Approximate values from a learned model for known or invented materials (not first-principles results)

* Cs₃MgSn₂Cl₉ (space group #19): ML-r2SCAN+rVV10 shifted to the HSE06 gap direct absorption onset at α = 10 μm⁻¹ 3.9 eV
* C₇H₁₀CuN₂O₆ (space group #2): ML-r2SCAN+rVV10 shifted to the HSE06 gap direct absorption onset at α = 10 μm⁻¹ 4.9 eV
* NdHo₃Te₆ (space group #2): ML-r2SCAN shifted to the HSE06 gap direct absorption onset at α = 10 μm⁻¹ 2.3 eV
* ordered Ba₁.₅Ca₀.₅Ge (space group #72): ML-r2SCAN shifted to the HSE06 gap direct absorption onset at α = 10 μm⁻¹ 1.3 eV
* Si₁₈H₁₃Au₃ (space group #2): ML-r2SCAN+rVV10 shifted to the HSE06 gap direct absorption onset at α = 10 μm⁻¹ 2.5 eV
* HgSb₂S₂F₂ (space group #12): ML-r2SCAN+rVV10 shifted to the HSE06 gap direct absorption onset at α = 10 μm⁻¹ 2.3 eV
* Ba₄CrSn₃O₁₂ (space group #229): ML-r2SCAN+U shifted to the HSE06 gap direct absorption onset at α = 10 μm⁻¹ 3.4 eV
* Zn2SiO5 (space group Fddd): ML-r2SCAN+U shifted to the HSE06 gap direct absorption onset at α = 10 μm⁻¹ 6.0 eV
* Ge₂F₇ (space group #115): ML-r2SCAN+rVV10 shifted to the HSE06 gap direct absorption onset at α = 10 μm⁻¹ 6.6 eV
* AgRhF₄ (space group #14): ML-r2SCAN+U shifted to the HSE06 gap direct absorption onset at α = 10 μm⁻¹ 3.0 eV
* Cs₂ZrAt₅Cl (space group #29): ML-r2SCAN+rVV10 shifted to the HSE06 gap direct absorption onset at α = 10 μm⁻¹ 2.7 eV
* Cs3In2AlTe6 (space group I4/mcm): ML-r2SCAN+rVV10 shifted to the HSE06 gap direct absorption onset at α = 10 μm⁻¹ 2.8 eV
* Rb3KNp2Te6 (space group C2/m): ML-r2SCAN+rVV10 shifted to the HSE06 gap direct absorption onset at α = 10 μm⁻¹ 1.7 eV
* Fr₂SrThF₈ (space group #119): ML-r2SCAN shifted to the HSE06 gap direct absorption onset at α = 10 μm⁻¹ 9.2 eV
* MnTaF₅ (space group #15): ML-r2SCAN+U shifted to the HSE06 gap direct absorption onset at α = 10 μm⁻¹ 5.6 eV
* NdErMgTe₂S₂ (space group #121): ML-r2SCAN+rVV10 shifted to the HSE06 gap direct absorption onset at α = 10 μm⁻¹ 3.0 eV
* Pb₄Se₃I₃Cl₂ (space group #12): ML-r2SCAN+rVV10 shifted to the HSE06 gap direct absorption onset at α = 10 μm⁻¹ 2.3 eV
* Rb2GeAs2 (space group Ibam): ML-r2SCAN+rVV10 shifted to the HSE06 gap direct absorption onset at α = 10 μm⁻¹ 2.3 eV
* Mg₂(AlO₃)I (space group #167): ML-r2SCAN shifted to the HSE06 gap direct absorption onset at α = 10 μm⁻¹ 5.8 eV
* C₁₄H₁₄Cl₂MgN₄ (space group #164): ML-r2SCAN+rVV10 shifted to the HSE06 gap direct absorption onset at α = 10 μm⁻¹ 4.5 eV
* Sr₁₁Bi₃Te₆As₅ (space group #31): ML-r2SCAN+rVV10 shifted to the HSE06 gap direct absorption onset at α = 10 μm⁻¹ 1.7 eV
* SrLaCuS₃ (space group #62): ML-r2SCAN shifted to the HSE06 gap direct absorption onset at α = 10 μm⁻¹ 3.4 eV
* C₁₀H₁₀Cl₂HgN₆O₂ (space group #2): ML-r2SCAN+rVV10 shifted to the HSE06 gap direct absorption onset at α = 10 μm⁻¹ 3.9 eV
* Cs₂MgCl₄ (space group #227): ML-r2SCAN shifted to the HSE06 gap direct absorption onset at α = 10 μm⁻¹ 7.4 eV